Surrogate-model predictions

Q: What does ML-estimated DFT (r2SCAN) give for Al_i diffusion in zinc-blende InP (singly positive)?
A: The migration barrier is 1.28 eV.

Q: What does estimated hybrid DFT (HSE06) give for the Ca_Si-Se_N associate in β-N4Si3 (space group P63/m)?
A: The binding energy (positive if they attract) (Fermi level at mid-gap) is 1.63 eV.

Task: estimate the ML-predicted hybrid DFT (HSE06) result for N on C's site next to interstitial Li in C (space group Fd-3m).
Answer: binding energy (positive if they attract) (N_C(-1) + Li_i(+1) → N_C–Li_i(0)) 3.65 eV

Q: What does ML-estimated hybrid DFT (HSE06) give for the Ni_Sn-Na_i associate in rutile O2Sn (remark: shallow levels aren't counted)?
A: The transition level above valence band (0/-1) is 1.35 eV.

Q: What does surrogate hybrid DFT (HSE06) give for the In_Zr-Cl_i associate in monoclinic O2Zr (space group P21/c) (remark: shallow levels aren't counted)?
A: The transition level above valence band (0/-1) is 2.63 eV.

Q: What does ML-hybrid DFT (HSE06) give for the B_C-I_C associate in 4H-CSi?
A: The binding energy (positive if they attract) (B_C(-1) + I_C(+2) → B_C–I_C(+1)) is 1.12 eV.

Q: What does surrogate hybrid DFT (HSE06) give for Ge on Al's site next to interstitial N in α-Al2O3 (space group R-3c) (remark: shallow levels aren't counted)?
A: The transition level above valence band (+1/0) is 2.95 eV.

Q: What does surrogate hybrid DFT (HSE06) give for the As_Ga-F_i associate in GaInO4Zn (space group P2/m) (alloy with ordered site occupancy) (remark: shallow levels aren't counted)?
A: The transition level above valence band (+2/+1) is 0.11 eV.

Q: What does ML-predicted hybrid DFT (HSE06) give for the Al_Ga-Cu_i associate in wurtzite GaN?
A: The binding energy (positive if they attract) (Al_Ga(0) + Cu_i(-1) → Al_Ga–Cu_i(-1)) is 0.14 eV.

Q: What does ML-predicted hybrid DFT (HSE06) give for the As_Ga-Li_i associate in zinc-blende AsGa (space group F-43m) (remark: shallow levels aren't counted)?
A: The transition level above valence band (+2/+1) is 0.24 eV.

Q: What does surrogate hybrid DFT (HSE06) give for the Sr_Hf-F_i associate in ferroelectric orthorhombic HfO2?
A: The binding energy (positive if they attract) (Sr_Hf(0) + F_i(-1) → Sr_Hf–F_i(-1)) is 1.84 eV.

Q: What does ML-predicted hybrid DFT (HSE06) give for As on Si's site next to Ge on Si's site in diamond cubic Si (space group Fd-3m)?
A: The binding energy (positive if they attract) (As_Si(+1) + Ge_Si(0) → As_Si–Ge_Si(+1)) is -0.01 eV.

Task: estimate the estimated DFT (r2SCAN) result for Ga-vacancy-assisted migration of Ga-site As in β-Ga2O3 (triply negative).
Answer: migration barrier 2.62 eV

Q: What does ML-predicted hybrid DFT (HSE06) give for the Li_Hf-Cu_i associate in ordered Hf0.5Zr0.5O2 (space group Pc) (alloy with ordered site occupancy)?
A: The binding energy (positive if they attract) (Li_Hf(-1) + Cu_i(+2) → Li_Hf–Cu_i(+1)) is 1.62 eV.

Q: What does estimated hybrid DFT (HSE06) give for the Ba_Zn-I_O associate in wurtzite OZn?
A: The binding energy (positive if they attract) (Ba_Zn(0) + I_O(+2) + h⁺ → Ba_Zn–I_O(+3)) is 0.36 eV.

Task: estimate the ML-hybrid DFT (HSE06) result for the W_Y-Cl_i associate in cubic O3Y2 (space group Ia-3).
Answer: binding energy (positive if they attract) (W_Y(+1) + Cl_i(-1) → W_Y–Cl_i(0)) 0.93 eV